A fitted model's guesses for known or invented materials (not calculations)

Compound	Space group	System	Theory	Specific surface energy [J/m²]
(10-14)-oriented W3NbZr2 surface	No. 166	-	ML-r2SCAN meta-GGA	2.98
(C2H10N2)Br2	C2/m	(101) surface	ML-r2SCAN+rVV10	0.22
(210)-oriented Sn3Co13 surface	No. 221	-	ML-r2SCAN meta-GGA	1.72
Nd3Se4	I-43d	(111) surface	ML-r2SCAN meta-GGA	0.61
(100)-oriented Zn4MgLa2 surface	No. 12	-	ML-r2SCAN meta-GGA	0.96
(0001)-oriented Li4BO2 surface	No. 166	-	ML-r2SCAN meta-GGA	0.30
(100)-oriented Ga4MnZnSe8 surface	No. 120	-	ML-r2SCAN+rVV10	0.64
TlTeSe3	P21/c	(10-2) surface	ML-r2SCAN+rVV10	0.26
In2AsP	P-4m2	(102) surface	ML-r2SCAN meta-GGA	0.67
(011)-oriented Bi2Sr2Ge2O9 surface	No. 14	-	ML-r2SCAN meta-GGA	0.69
(02-21)-oriented ScSmC2 surface	No. 160	-	ML-r2SCAN meta-GGA	1.27
(013)-oriented Cu2Pu surface	No. 74	-	ML-r2SCAN meta-GGA	1.28